Surrogate-model predictions

Crystal & Functional & Remark & Work of separation [J m⁻²] \\
\hline
Pnma Cr3C(010) on top of Im-3m lithium(110) & estimated r²SCAN+rVV10 & - & 2.43 \\
I4/mmm molybdenum disilicide (110) on top of F-43m aluminum phosphide (111)A & estimated r²SCAN+rVV10 & this method failed a lab check: work of separation & 1.65 \\
Fm-3m xenon(110) on top of Fm-3m strontium selenide (100) & estimated r²SCAN+rVV10 & - & 0.14 \\
Pm-3m TiRu(110) on top of P6_3mc cadmium bromide (0001) [4H polytype] & estimated r²SCAN+rVV10 & this method failed a lab check: work of separation & 0.53 \\
Fm-3m copper(111) on top of Pm-3m MgAg(111) & estimated r²SCAN+rVV10 & - & 2.33 \\
P-3m1 CaZn2P2(0001) on R-3m GaGeTe(0001) & estimated r²SCAN+rVV10 & - & 0.46 \\
P4/nmm barium hydride iodide (001) on top of F-43m beryllium sulfide (110) & estimated r²SCAN+rVV10 & - & 0.18 \\
Fm-3m Pb(110) on I-43d Sc4C3(100) & estimated r²SCAN+rVV10 & this method failed a lab check: work of separation & 1.55 \\
P6_3/mcm Sc5Ge3(10-10) on top of Fm-3m platinum(100) & estimated r²SCAN+rVV10 & - & 5.35 \\
Pm-3m NbO(100) on Pm-3m RuAl(100) & estimated r²SCAN+rVV10 & - & 7.09 \\
R-3m PtCoO2(01-12) on top of P6_3mc gallium nitride (0001)A & estimated r²SCAN+rVV10 & this method failed a lab check: work of separation & 2.05 \\
Fd-3m LuRh2(100) on top of C2/m CuAl(11-2) & estimated r²SCAN+rVV10 & - & 3.88 \\